# Output of a DFT surrogate for known or invented materials

According to ML-r2SCAN, SrY2Zn6 (P6/mmm) has an electronic density of states at the Fermi level N(E_F) of 0.66 per eV per atom.